This document contains no calculations or measurements, only machine-learned estimates of what each named method would give. Some random noise has been added.

Note that the ML-estimated HSE06 binding energy of the complex for neutral defects (energy cost of separating the pair) for Pt_i-Ag_i in α-quartz GeO2 is 1.8 eV.
With ML-estimated HSE06, the E_b for neutral pair from neutral constituents (positive if bound) for the Mn_{Cd}–Agᵢ pair in zinc-blende cadmium(II) telluride is 0.5 eV.
Using ML-estimated r²SCAN, we find that the dopant segregation energy (positive if the dopant prefers the semiconductor interior to every interface site) for the selenium-on-Si substitution at the boundary between SiGe(100) and a film of Au (fcc) (remark: an idealized interface) is -1.6 eV.
The ML-estimated r²SCAN result for the interface segregation energy (referenced to the dopant inside the semiconductor, negative if the best interface site attracts it) of magnesium substituting for Si placed at the ScRh3 (relaxed from COD 2310176)-on-Si(100) interface (remark: an idealized interface) is about -3.3 eV.
Property: segregation energy per atom (most stable interface position minus a position inside the semiconductor); system: arsenic on the Ge sublattice at the buried interface of YPt3-covered Ge(111) (remark: an idealized interface); ML-estimated r²SCAN value: about -1.0 eV.
ML-estimated HSE06 predicts the binding energy of the complex for neutral pair from neutral constituents (> 0 is attractive) for an O vacancy defect paired with a Cl interstitial in Cu2O (Pn-3m, No. 224) to be about 1.49 eV.
What does ML-estimated r2SCAN+rVV10 give for the relaxed film-substrate work of separation of In(101)/LiF(001) with 1/2 ML of zirconium between film and substrate (remark: this method failed a lab check: a work of adhesion's change between two substrates)? about 0.60 J m⁻².
The binding energy (positive if they attract) (between neutral defects) that ML-estimated HSE06 assigns to O on As's site next to interstitial Nb in cubic BAs (F-43m) is about 3.3 eV.
